ML-r²SCAN+rVV10 and HSE06 predicts that CrSiS3 (R-3, rhombohedral) has a static relative permittivity of 9.
ML-r²SCAN+rVV10 with HSE06 band edges predicts that C2/m CuNbO3(110) on P4/nmm LaOBr(001), fit 2 has a hole barrier from the film into the substrate of 1.3 eV.
ML-HSE06 predicts that In2SnPd16Se3 (P4/mmm, tetragonal) has a predicted electronic band gap of 0.0 eV.
ML-r²SCAN+U gives WSeO6 (Imma) a modulus of rigidity of 104 GPa.
ML-r2SCAN predicts that the (001) face of Ge2Se (Pmmn, orthorhombic) has a vacuum work function of 4.7 eV.
ML-r2SCAN gives Zn3(SbO4)2 (P21/c, monoclinic) a hole eff. mass of 4 m_e.
ML-r2SCAN gives amorphous Al43Si40La11Y6 oxide (remark: a learned potential made the glass) a predicted bandgap energy with band tails included of 4.3 eV.
ML-r²SCAN+U+rVV10 predicts that BaMnCl4 (I41/amd, tetragonal) has a hole eff. mass of 6 m_e.